None of the values below was calculated or measured; each is a machine-learned estimate of what the named method would yield. Some random noise has been added.

As for the silver–carbon complex (Ag_Si–C_O) in alpha-quartz SiO2, the binding energy (positive if they attract) (between neutral defects) with ML-predicted HSE06 hybrid DFT comes out at 2.3 eV.
[ML-predicted HSE06 hybrid DFT] The binding energy (positive if they attract) (between neutral defects) for the Co_{Si}-Zrᵢ associate in zircon-type HfSiO₄ is 8.2 eV.
The short answer is that the ML-predicted HSE06 hybrid DFT E_bind for neutral defects (energy cost of separating the pair) for the copper–titanium complex (Cu_i–Ti_i) in baddeleyite (ZrO2) is 0.40 eV.
For the binding energy (positive if they attract) (between neutral defects) for the arsenic-lithium pair (As(O)–Li(Hf)) in ferroelectric orthorhombic hafnium oxide, the ML-predicted HSE06 hybrid DFT value is about 4.9 eV.
We report the ML-predicted HSE06 hybrid DFT binding energy (positive if they attract) (between neutral defects) for a Bi-for-O substitution neighboring an As-for-O substitution (Bi_O–As_O) in ceria (CeO2) as 1.1 eV.
We consider Se on O's site next to interstitial Fe in HfZrO4 (Pc, an ordered alloy), for which the ML-predicted HSE06 hybrid DFT pair binding energy for neutral pair from neutral constituents (isolated defects minus complex) is 0.8 eV.
The table lists the ML-predicted HSE06 hybrid DFT pair binding energy (energy cost of separating the pair) for neutral defects for the Ni_{i}–Ca_{Ga} center in CuAu-type InGaAs2 (compositionally ordered alloy) as 1.0 eV.
For an interstitial W atom neighboring the O vacancy in sinoite (disilicon dinitride oxide), the ML-predicted HSE06 hybrid DFT binding energy E_b (neutral defects, energy cost of separating the pair) is about 3.0 eV.
